1. Na15TlPt8Br16F64 (C2): ML-hybrid DFT (HSE06) predicted E<sub>g</sub> 2.38 eV
2. CsGdCdSe<sub>3</sub> (cesium gadolinium cadmium selenide) (Cmcm): ML-hybrid DFT (HSE06) predicted E<sub>g</sub> 3.11 eV
3. CsNaCaSnS<sub>4</sub> (Cc): ML-hybrid DFT (HSE06) predicted E<sub>g</sub> 3.59 eV
4. Sr4AlTaO8 (Cmmm): ML-hybrid DFT (HSE06) predicted E<sub>g</sub> 5.01 eV
5. BeThAs<sub>2</sub> (beryllium thorium arsenide) (R-3m): ML-hybrid DFT (HSE06) predicted E<sub>g</sub> 0.46 eV
6. BaCa<sub>2</sub>SbN (P4/mmm): ML-hybrid DFT (HSE06) predicted E<sub>g</sub> 0.55 eV
7. ordered K₁.₅Rb₀.₅MoO₄ (P3̄m1): ML-hybrid DFT (HSE06) predicted E<sub>g</sub> 6.07 eV
8. RaLa<sub>2</sub>PdO<sub>5</sub> (radium lanthanum palladium oxide) (C2/m): ML-GW (G0W0@r2SCAN) predicted E<sub>g</sub> 3.77 eV
9. Cs<sub>2</sub>FrAlP<sub>2</sub> (cesium francium aluminum phosphide) (Ibam): ML-hybrid DFT (HSE06) predicted E<sub>g</sub> 1.50 eV
10. Li<sub>2</sub>BeI<sub>4</sub> (lithium beryllium iodide) (I-4): ML-hybrid DFT (HSE06) predicted E<sub>g</sub> 5.11 eV
11. K<sub>2</sub>MoI<sub>4</sub>O<sub>14</sub> (C2/c): ML-hybrid DFT (HSE06) predicted E<sub>g</sub> 4.24 eV
12. BaPb<sub>2</sub>(WO<sub>4</sub>)<sub>3</sub> (P1): ML-hybrid DFT (HSE06) predicted E<sub>g</sub> 4.11 eV